Machine-learning estimates, not calculations

## HfO₂ (P2₁/c), B diffusing interstitially, monoclinic, 1- charge state
surrogate HSE06 hybrid DFT results
migration barrier: 1.84 eV

## ordered Hf₀.₅Zr₀.₅O₂ (Pc), complex formed by an interstitial K atom and In replacing Hf, ordered arrangement of the alloy atoms
ML-predicted HSE06 hybrid DFT results
pair binding energy (In_{Hf}⁻¹ + Kᵢ⁺¹ ⇌ (In_{Hf}-Kᵢ)⁰, positive means attraction): 0.42 eV

## alpha-Al₂O₃, complex formed by Si replacing Al and Be replacing Al
ML-predicted HSE06 hybrid DFT results
remark: shallow levels aren't counted
(+1/+2) charge transition level above the VBM: 0.5 eV

## β-Ga₂O₃ (C2/m), complex formed by Zn replacing Ga and Nb replacing Ga
ML-HSE06 hybrid DFT results
remark: shallow levels aren't counted
(+1/+2) charge transition level above the VBM: 0.26 eV

## monoclinic ZrO2 (P21/c), Al on Zr's site next to Mn on Zr's site
ML-estimated HSE06 hybrid DFT results
remark: shallow levels aren't counted
(0/+1) charge transition level above the VBM: 0.95 eV

## wurtzite GaN (P6₃mc), complex formed by an interstitial O atom and an interstitial H atom
estimated HSE06 hybrid DFT results
pair binding energy (neutral pair from neutral constituents, positive means attraction): 1.61 eV

## SiC (P63mc), Cr migration by the interstitial mechanism, 4H, charge +3
estimated r2SCAN meta-GGA results
migration barrier: 3.16 eV

## Cu2O (Pn-3m), Si on Cu's site next to interstitial O
ML-predicted HSE06 hybrid DFT results
pair binding energy (Si_{Cu}⁺¹ + Oᵢ⁻¹ ⇌ (Si_{Cu}-Oᵢ)⁰, positive means attraction): 1.43 eV

## wurtzite AlN (P63mc), S on N's site next to interstitial Co
ML-predicted HSE06 hybrid DFT results
pair binding energy (S_{N}⁺¹ + Coᵢ⁰ ⇌ (S_{N}-Coᵢ)⁺¹, positive means attraction): 0.19 eV

## diamond cubic Si, complex formed by a substitutional Pt atom and a substitutional Ge atom
ML-predicted HSE06 hybrid DFT results
pair binding energy (Ge_{Si}⁰ + Pt_{Si}⁻¹ ⇌ (Ge_{Si}-Pt_{Si})⁻¹, positive means attraction): 0.01 eV

## rhombohedral LaAlO₃ (R3̄c), complex formed by Mg replacing Al and C replacing O
ML-HSE06 hybrid DFT results
remark: shallow levels aren't counted
(+3/+5) charge transition level above the VBM: 2.13 eV

## InGaZnO₄ (P2/m), complex formed by Sn replacing Zn and N replacing O, ordered arrangement of the alloy atoms
estimated HSE06 hybrid DFT results
remark: shallow levels aren't counted
(+4/+5) charge transition level above the VBM: 0.22 eV

## zincblende GaAs, complex formed by Sn replacing Ga and Sb replacing Ga
estimated HSE06 hybrid DFT results
pair binding energy (Sb_{Ga}⁺² + Sn_{Ga}⁺¹ + 2 e⁻ ⇌ (Sb_{Ga}-Sn_{Ga})⁺¹, positive means attraction): -0.35 eV

## ZrSiO₄ (I4₁/amd), complex formed by Sc replacing Zr and Mg replacing Si
ML-HSE06 hybrid DFT results
remark: shallow levels aren't counted
(-1/0) charge transition level above the VBM: 1.04 eV

## CaF₂ (Fm3̄m), Co diffusing interstitially, fluorite-type, 3+ charge state
surrogate r2SCAN meta-GGA results
migration barrier: 2.38 eV

## HfSiO₄ (I4₁/amd), Fe diffusing interstitially, zircon-type, 2+ charge state
ML-predicted HSE06 hybrid DFT results
migration barrier: 0.52 eV